Task: estimate the ML-DFT-r2SCAN result for Gd$_{6}$Zr$_{4}$Fe$_{3}$C$_{11}$ (space group P$\bar{6}$2m, #189).
Answer: compression modulus 146 GPa

Task: estimate the ML-DFT-r2SCAN result for Sc2Ga2Cu2PtZn (space group P-4m2).
Answer: compression modulus 124 GPa

Task: estimate the ML-DFT-r2SCAN result for Ti$_{2}$CrPd$_{9}$ (space group P4/mmm, #123).
Answer: compression modulus 185 GPa

Task: estimate the ML-DFT-r2SCAN result for ThMgZr$_{3}$N$_{6}$ (space group P2$_{1}$/m, #11).
Answer: compression modulus 188 GPa